ML-r²SCAN gives Sr₂UO₅ [C2/c] a hole mass of 4.0 mₑ.